# Approximate values from a learned model for real and hypothetical materials

When β-Ga2O3/β-Al0.5In0.5GaO3 on β-In0.25Ga1.75O3(010) is calculated with an ML model of a dielectric-dependent hybrid+SOC (remark: this method failed a lab check), the VBO (β-Ga₂O₃ relative to β-Al₀.₅In₀.₅GaO₃) is -0.16 eV. When Ba₅Er₈Zn₄O₂₁ (I-4, tetragonal) is calculated with ML-r2SCAN (remark: without LO-TO splitting), the top zone-centre optical mode is 613 1/cm. We ran ML-r2SCAN+rVV10 with HSE06 band edges on monolayer Bi2Te3 on VTe2 (remark: this method failed a lab check) and found that its n-type SBH is -0.18 eV. When Zr₃Ti₂SnPd₄Pt₅ (P-3m1, trigonal) is calculated with ML-r2SCAN, the predicted band-gap energy is 0.00 eV. When BaPd₈P₄ (I4/m, tetragonal) is calculated with ML-r2SCAN, the bare plasma frequency ω_pl is 3.11 eV. We ran ML-r2SCAN on Fe₂CoSi₃ (P6/mmm, hexagonal) and found that its E_form is -0.20 eV atom⁻¹. We ran ML-DD-RSH-CAM on interstitial O in Ba4TaNb3O14 (Cmc21) (remark: further charges may be stable) and found that its (0/1+) charge transition level above the VBM is 2.23 eV. When TiO2-terminated SrTiO₃(001) (cubic perovskite type) with a Ti(0001) overlayer is calculated with ML-r2SCAN+rVV10 with HSE06 band edges, the n-type SBH is -0.01 eV. We ran ML-r2SCAN+rVV10 on V_O⁰ in PtSnO (P2₁3, cubic) (O-rich regime) and found that its formation energy E_f is 3.00 eV. When Al0.5Ga0.5P/In0.25Al0.0625Ga0.6875P on GaP(001) is calculated with ML-HSE06+SOC (remark: this method failed a lab check), the CBO (In₀.₂₅Al₀.₀₆₂₅Ga₀.₆₈₇₅P relative to Al₀.₅Ga₀.₅P) is 0.19 eV. When amorphous Ge24As20Sb5Ti51 is calculated with ML-r2SCAN+rVV10 (remark: a learned potential made the glass), the density (d) is 5.53 g/cm3. When Br_S in RbPt₂S₃ (R-3m, rhombohedral) (optimal growth conditions for forming the defect) is calculated with ML-r2SCAN with HSE06 band edges (remark: further charges may be stable), the midgap formation energy is 2.12 eV. We ran ML-r2SCAN+U and HSE06 on FeMoF₆ (R-3, rhombohedral) and found that its static ε_r is 6.9. We ran ML-r2SCAN on Hf₃MnCu₈Te₄Pd₁₆ (Pm, monoclinic) and found that its predicted band-gap energy is 0.00 eV. When the (210) MgSr₂BiI₃ surface (P4/mmm, tetragonal) is calculated with ML-r2SCAN, the surface energy is 0.27 J/m^2. We ran ML-r2SCAN on V_In⁰ in RbAu₂In₅ (Immm, orthorhombic) (In-rich regime) and found that its formation energy E_f is 0.60 eV.